formula; method; remark; result
Fm-3m LiBr(100) on Cmce Ba2PdF6(100); ML-r²SCAN+rVV10 with HSE06 band edges; -; CBO (LiBr relative to Ba₂PdF₆) 2.9 eV
CaO(100) (Fm3̄m)/AlF₃(011̄2) (R3̄c) heterojunction; ML-r²SCAN+rVV10 with HSE06 band edges; -; CBO (CaO relative to AlF₃) 2.4 eV
P-3m1 Ba5Nb4O15(0001) on Fd-3m CoCr2O4(100); ML-r²SCAN+rVV10 with HSE06 band edges; -; CBO (Ba₅Nb₄O₁₅ relative to CoCr₂O₄) -0.4 eV
NbO₂(101) (I4₁/a)/BaTiO₃(010) (Amm2) heterojunction; ML-r²SCAN+rVV10 with HSE06 band edges; -; CBO (NbO₂ relative to BaTiO₃) 0.4 eV
YSF(0001) (P6₃/mmc)/ThO₂(111) (Fm3̄m) heterojunction; ML-r²SCAN+rVV10 with HSE06 band edges; -; CBO (YSF relative to ThO₂) -1.5 eV
AgCuS(110) (Cmcm)/SrZrO₃(110) (Pm3̄m) heterojunction; ML-r²SCAN+rVV10 with HSE06 band edges; -; CBO (AgCuS relative to SrZrO₃) -1.2 eV
SrTiN₂(001) (P4/nmm)/BN(111)B (F4̄3m) heterojunction, lattice match 3; ML-r²SCAN+rVV10 with HSE06 band edges; -; CBO (SrTiN₂ relative to BN) -3.7 eV
CaS(100) (Fm3̄m)/SrCaSn(001) (Pnma) heterojunction; ML-r²SCAN+rVV10 with HSE06 band edges; -; CBO (CaS relative to SrCaSn) -0.2 eV
P42/mnm MgTa2O6(100) on Pnma Ca3AsN(100); ML-r²SCAN+rVV10 with HSE06 band edges; -; CBO (MgTa₂O₆ relative to Ca₃AsN) -1.3 eV
ZnGeP₂(110) (I4̄2d)/V₂MoO₈(100) (Cmm2) heterojunction; ML-r²SCAN+rVV10 with HSE06 band edges; -; CBO (ZnGeP₂ relative to V₂MoO₈) 1.2 eV
AgCl(110) (Fm3̄m)/V₂Se₉(110) (C2/c) heterojunction; ML-r²SCAN+rVV10 with HSE06 band edges; -; CBO (AgCl relative to V₂Se₉) 0.2 eV
AgI(100) (F4̄3m)/Cu₂ZnSnS₄(001) (I4̄) heterojunction; ML-r²SCAN+rVV10 with HSE06 band edges; -; CBO (AgI relative to Cu₂ZnSnS₄) 0.8 eV
ZrO₂(111) (Fm3̄m)/In₂Si₂O₇(010) (C2/m) heterojunction; ML-r²SCAN+rVV10 with HSE06 band edges; -; CBO (ZrO₂ relative to In₂Si₂O₇) 0.5 eV
I4/mmm SrO2(001) on P63/mmc BaAgSb(10-12); ML-r²SCAN+rVV10 with HSE06 band edges; -; CBO (SrO₂ relative to BaAgSb) 1.5 eV
RbI(100) (Fm3̄m)/Sb₂Se₃(100) (Pnma) heterojunction; ML-r²SCAN+rVV10 with HSE06 band edges; -; CBO (RbI relative to Sb₂Se₃) 2.5 eV
Cmc21 Ge2ON2(110) on I-42d CuInSe2(101); ML-r²SCAN+rVV10 with HSE06 band edges; -; CBO (Ge₂ON₂ relative to CuInSe₂) 1.7 eV
MgTi₂O₅(001) (Cmcm)/BN(110) (F4̄3m) heterojunction; ML-r²SCAN+rVV10 with HSE06 band edges; -; CBO (MgTi₂O₅ relative to BN) -2.9 eV
CdTe(110) (F4̄3m)/ZrO₂(001) (P4₂/nmc) heterojunction, lattice match 2; ML-r²SCAN+rVV10 with HSE06 band edges; -; CBO (CdTe relative to ZrO₂) -1.1 eV
K₃P(101̄0) (P6₃/mmc)/InGaO₃(0001) (P6₃/mmc) heterojunction; ML-r²SCAN+rVV10 with HSE06 band edges; -; CBO (K₃P relative to InGaO₃) 1.0 eV
ZnS(110) (F4̄3m)/TlCl(100) (Pm3̄m) heterojunction; ML-r²SCAN+rVV10 with HSE06 band edges; -; CBO (ZnS relative to TlCl) 0.8 eV
LiF(100) (Fm3̄m)/MgCO₃(101̄4) (R3̄c) heterojunction; ML-r²SCAN+rVV10 with HSE06 band edges; -; CBO (LiF relative to MgCO₃) 3.0 eV
CaWO₄(101) (I4₁/a)/Bi₂Te₃(0001) (R3̄m) heterojunction; ML-r²SCAN+rVV10 with HSE06 band edges; -; CBO (CaWO₄ relative to Bi₂Te₃) 3.6 eV
NaBr(110) (Fm3̄m)/MgO₂H₂(0001) (P3̄m1) heterojunction; ML-r²SCAN+rVV10 with HSE06 band edges; -; CBO (NaBr relative to MgO₂H₂) -1.2 eV
Pbcm PbO(100) on R-3m YOF(0001); ML-r²SCAN+rVV10 with HSE06 band edges; -; CBO (PbO relative to YOF) -1.8 eV
SiC(110) (F4̄3m)/BaTe(100) (Fm3̄m) heterojunction; ML-r²SCAN+rVV10 with HSE06 band edges; -; CBO (SiC relative to BaTe) -0.3 eV
Imma Zn2SnO4(010) [spinel (110)] on Fm-3m Cs2ZrCl6(111); ML-r²SCAN+rVV10 with HSE06 band edges; -; CBO (Zn₂SnO₄ relative to Cs₂ZrCl₆) -0.7 eV
MgSiAs₂(100) (I4̄2d)/CdS(110) (F4̄3m) heterojunction; ML-r²SCAN+rVV10 with HSE06 band edges; -; CBO (MgSiAs₂ relative to CdS) 0.8 eV
AlInAs₂(100) (P4̄m2) [zincblende (110)]/InGaP₂(112) (P4̄m2) [zincblende (110)] heterojunction; ML-r²SCAN+rVV10 with HSE06 band edges; -; CBO (AlInAs₂ relative to InGaP₂) -0.3 eV
Bi₂In₄S₉(100) (P2₁/m)/BaTiO₃(100) (P4mm) heterojunction, lattice match 3; ML-r²SCAN+rVV10 with HSE06 band edges; -; CBO (Bi₂In₄S₉ relative to BaTiO₃) 0.3 eV
Fm-3m NaCl(100) on I-42d CuGaS2(110); ML-r²SCAN+rVV10 with HSE06 band edges; -; CBO (NaCl relative to CuGaS₂) 1.7 eV
RbHoO₂(101̄1) (R3̄m)/AgInTe₂(001) (I4̄2d) heterojunction; ML-r²SCAN+rVV10 with HSE06 band edges; 4f levels left out; CBO (RbHoO₂ relative to AgInTe₂) 2.9 eV
BN(0001) (P6₃/mmc)/TbNiSb(110) (F4̄3m) heterojunction; ML-r²SCAN+rVV10 with HSE06 band edges; 4f levels left out; CBO (BN relative to TbNiSb) 1.6 eV